C9H15PO4 in P-1 by ML-r²SCAN + spin-orbit coupling => conduction spin splitting 0.0 meV
Al2N5PZn2 in P21 by ML-r²SCAN + spin-orbit coupling => conduction spin splitting 0.0 meV